Surrogate-model predictions

HfO2 [Pca21], W occupying one Hf site and one Sr atom in place of a host Hf atom on neighbouring sites | estimated HSE06 | charge-neutral pair binding energy: 5.13 eV